CaHf3Ti2H4O8 (Fdd2) | ML-r²SCAN (remark: without LO-TO splitting) | highest-frequency Γ mode without LO–TO splitting 1875 cm⁻¹
Fe(C3H6O)2(PCN)2 (P-1) | ML-r²SCAN+rVV10 (remark: without LO-TO splitting) | highest-frequency Γ mode without LO–TO splitting 3247 cm⁻¹
cubic Au2O3 (Ia-3, #206) | ML-r²SCANh (remark: without LO-TO splitting) | highest-frequency Γ mode without LO–TO splitting 654 cm⁻¹
tetragonal Ni4Pt8Y (I4/mmm, #139) | ML-r²SCAN (remark: without LO-TO splitting) | highest-frequency Γ mode without LO–TO splitting 266 cm⁻¹